Properties predicted by machine learning for real and hypothetical materials:

Formula; Space group; System; Theory; Remark; Result
CdNa2I4; I-42m; -; ML-r²SCAN+rVV10; -; AU 2.33
amorphous Ti71P14Zn11Si4 oxide; -; -; ML-r²SCAN+rVV10; a learned potential made the glass; average cation CN 5.13
Dy2O3 (dysprosium oxide); C2/m; Hf on the Dy site (HfDy), in the growth environment that most promotes this defect; ML-r²SCAN with HSE06 band edges; further charges may be stable; ΔEf(q = 0) with the Fermi energy at the VBM 0.98 eV
Co2CaSi2; P4/nmm; -; ML-DFT-r2SCAN; -; largest intraband plasma frequency 3.88 eV
Au2Pb3Pd5In2Cd; Cmc21; -; ML-DFT-r2SCAN; -; largest intraband plasma frequency 4.75 eV
BaY3P2; P63/mcm; -; ML-DFT-r2SCAN; -; R at the reflectance dip 23.7 %
Gd3KSe4; P63/mmc; -; ML-r²SCAN+rVV10; -; atomization energy per atom 5.11 eV/atom
Ni6PtB2; I222; -; ML-DFT-r2SCAN; -; R at λ = 550 nm 59.0 %
RuW5Ta6; Immm; -; ML-DFT-r2SCAN; -; electronic density of states N(EF) with SO coupling 0.464 per eV per atom
SrSc2O4 (strontium scandate); Pnma; Cu on the O site (CuO), in the growth environment that most promotes this defect; ML-r²SCAN with HSE06 band edges; further charges may be stable; ΔEf(q = 0) with the Fermi energy at the VBM 3.42 eV
CuIr2Ni; P4/nmm; -; ML-DFT-r2SCAN; -; resistivity–mean free path product along the best axis 6.86 ×10⁻¹⁶ Ω m²
Ga2BaF8; P2/c; -; ML-r²SCAN and r²SCAN+rVV10; -; ionic dielectric constant ε_ion 5.7
tetragonal In(101)/hexagonal NbB2(10-11) interface; -; -; ML-r²SCAN+rVV10; -; contact potential Vc -0.45 eV
Mn5O9F; P1; at a temperature of 300 K; ML-DFT-r2SCAN; -; κL,c 6.9 W/m·K
Ti4V12Si3PtC12; R3; -; ML-DFT-r2SCAN; -; saturation magnetic polarisation Js 0.019 T
Cs2UO6; Immm; -; ML-DFT-r2SCAN; -; valence band DOS mass 7.8 mₑ
Nb12Sn3S; P63/mmc; -; ML-DFT-r2SCAN; -; resistivity–mean free path product along the best axis 18.8 ×10⁻¹⁶ Ω m²
Ag(C4H4N2)(NO2); C2/c; -; ML-r²SCAN+rVV10 and r²SCAN; -; integrated intensity of the strongest infrared absorption band 801 km/mol
GaNi2CoTi2; P-3m1; -; ML-DFT-r2SCAN; -; largest site-resolved magnetic moment 1.39 Bohr magnetons
SnZrCo2; I4/mmm; -; ML-DFT-r2SCAN; -; imaginary part of the interband dielectric function at 1.25 eV 15.4
AgGe2FeO6; C2/c; at a temperature of 300 K; ML-r²SCAN+U; -; percentage of κ_lat carried by phonon coherences 20.7
Sn4AuRu3Ca2; P-4m2; -; ML-DFT-r2SCAN; -; imaginary part of the interband dielectric function at 1.5 eV 19.3
Sc(0001) on LaB6(111) (calcium hexaboride structure); -; -; ML-r²SCAN+rVV10; this method failed a lab check; adhesion energy Wad (capped at twice the metal's surface energy) 2.94 J/m^2
Cu6La6O17; P312; -; ML-DFT-r2SCAN; -; mean ε2 over 800–2500 nm (interband only, no Drude term) 4.9